Estimates for ideal, clean interfaces

cubic V$_3$Sb(111)/hexagonal InN(0001)A junction by ML-r²SCAN+rVV10 (remark: this method failed a lab check: work of separation) -> work of separation 4.2 J/m²
rhombohedral GeSb$_2$Te$_4$(0001)/trigonal Te(10$\bar{1}$0) junction by ML-r²SCAN+rVV10 -> work of separation 0.2 J/m²
hexagonal Be(10$\bar{1}$1)/cubic TiN(100) junction by ML-r²SCAN+rVV10 -> work of separation 1.9 J/m²
fcc Ag(111)/trigonal SrMg$_2$Sb$_2$(0001) junction by ML-r²SCAN+rVV10 (remark: this method failed a lab check: work of separation) -> work of separation 1.1 J/m²
B2 VTc(111)/orthorhombic AlO$_2$H(100) junction by ML-r²SCAN+rVV10 (remark: this method failed a lab check: work of separation) -> work of separation 0.8 J/m²
Fm-3m KCl(100) on P4/nmm BiOI(001) by ML-r²SCAN+rVV10 -> work of separation 0.2 J/m²
rhombohedral LiPb(01$\bar{1}$2)/cubic NaBr(110) junction by ML-r²SCAN+rVV10 (remark: this method failed a lab check: work of separation) -> work of separation 0.4 J/m²
α-Pt$_2$Si(101)/fcc Pt(111) junction by ML-r²SCAN+rVV10 -> work of separation 3.2 J/m²
Sr(001) coating on SiC(10$\bar{1}$0) (4H structure) by ML-r²SCAN+rVV10 (remark: this method failed its lab check) -> work of separation 2.2 J/m²
hexagonal MoC(10$\bar{1}$0)/tetragonal WB(001) junction by ML-r²SCAN+rVV10 -> work of separation 4.9 J/m²
C40 NbGe$_2$(10$\bar{1}$1)/trigonal La$_2$O$_2$Se(0001) junction by ML-r²SCAN+rVV10 (remark: this method failed a lab check: work of separation) -> work of separation 1.1 J/m²
WC-type ZrTe(10$\bar{1}$1)/α-Pa(101) junction by ML-r²SCAN+rVV10 -> work of separation 2.8 J/m²
rhombohedral LaCuO$_3$(11$\bar{2}$0)/β′-NbRu(101) junction by ML-r²SCAN+rVV10 -> work of separation 5.1 J/m²
perovskite NdScO$_3$(100)/orthorhombic Sr$_2$Ta$_2$O$_7$(010) junction by ML-r²SCAN+rVV10 -> work of separation 1.3 J/m²
cubic TiW(100) [bcc (100)]/fcc Pt(110) junction by ML-r²SCAN+rVV10 -> work of separation 6 J/m²
bcc Mo(100)/tetragonal V$_5$Si$_3$(100) junction by ML-r²SCAN+rVV10 -> work of separation 5.1 J/m²
Pt$_3$Sn(111) coating on TaN(10$\bar{1}$0) (tungsten carbide structure) by ML-r²SCAN+rVV10 (remark: this method has passed no lab check, and failed one on pairs that react) -> work of separation 1.6 J/m²
Fm-3m Co2MnSi(110) on Fm-3m CdO(100) by ML-r²SCAN+rVV10 (remark: this method failed a lab check: work of separation) -> work of separation 1.5 J/m²
orthorhombic TiSi(001)/WC-type MoP(0001) junction by ML-r²SCAN+rVV10 -> work of separation 4.4 J/m²
fluorite-type PtIn$_2$(110)/orthorhombic CaZrO$_3$(100) junction by ML-r²SCAN+rVV10 (remark: this method failed a lab check: work of separation) -> work of separation 0.9 J/m²
orthorhombic Ca$_3$AsN(100)/fluorite CaF$_2$(110) junction by ML-r²SCAN+rVV10 -> work of separation 1.3 J/m²
chalcopyrite CuBS$_2$(101)/rhombohedral GaF$_3$(01$\bar{1}$2) junction by ML-r²SCAN+rVV10 -> work of separation 0.6 J/m²
I4/mmm Hf3Te2(001) on P63/mmc Tl(10-10) by ML-r²SCAN+rVV10 -> work of separation 0.5 J/m²
cubic HfRu(111)/AlB2-type YSi$_2$(11$\bar{2}$0) junction by ML-r²SCAN+rVV10 -> work of separation 3.9 J/m²
rhombohedral Ni$_3$S$_2$(10$\bar{1}$1)/L12 NbIr$_3$(100) junction by ML-r²SCAN+rVV10 -> work of separation 3.4 J/m²
rutile IrO$_2$(110)/orthorhombic ScGe(111) junction by ML-r²SCAN+rVV10 -> work of separation 3.7 J/m²
tetragonal Sn(110)/palmierite-type Ba$_3$P$_2$O$_8$(0001) junction by ML-r²SCAN+rVV10 (remark: this method failed a lab check: work of separation) -> work of separation 0.3 J/m²
R-3m NaN3(01-12) on Pa-3 FeS2(100) by ML-r²SCAN+rVV10 -> work of separation 0.5 J/m²
P63/mmc MnTe(0001) on P63mc CdS(11-20) by ML-r²SCAN+rVV10 -> work of separation 0.4 J/m²
R-3m Al4C3(0001) on Pnma LaFeO3(110) by ML-r²SCAN+rVV10 -> work of separation 1.4 J/m²
tetragonal Ta$_2$Si(101)/Ruddlesden-Popper Ba$_2$ZrS$_4$(001) junction by ML-r²SCAN+rVV10 (remark: this method failed a lab check: work of separation) -> work of separation 1.5 J/m²
orthorhombic Pt$_2$Ge$_3$(001)/cubic Ca(111) junction by ML-r²SCAN+rVV10 -> work of separation 2.4 J/m²